The following values are all machine-learning estimates of the named functional's results, rather than calculations or measurements. Some random noise has been added.

The entry for Si (Fd-3m) containing Ag at an interstitial site attached to a vacancy with two P on neighbouring lattice sites records the ML-predicted HSE06 interstitial binding energy (relative to the existing neutral cluster and a distant neutral interstitial, positive if bound) as about 4.2 eV.
For the binding energy of the added interstitial of the complex formed when the vanadium interstitial joins a complex of one vacancy and three Bi on adjoining lattice sites in Ge (Fd-3m) (remark: all defects neutral), ML-predicted HSE06 yields 1.8 eV.
Method: ML-predicted HSE06; property: pair dissociation energy (energy needed to split the neutral pair into isolated neutral defects); structure: the nearest-neighbour pair of a single Co interstitial and Re occupying one Si site in SiGe, ordered as zinc blende (the real alloy is random); value: 1.52 eV.
Result for a vacancy whose nearest neighbours include two S in Si with the Mo interstitial attached (remark: all defects neutral), ML-predicted HSE06 level, binding energy of the added interstitial: 2.20 eV.
The short answer is that the ML-predicted HSE06 pair stabilization energy (energy saved by combining two neutral defects into a neutral complex) for SiGe, ordered as zinc blende (the real alloy is random) with In on the Ge sublattice sitting right next to the vanadium-on-Si substitution is 0.74 eV.
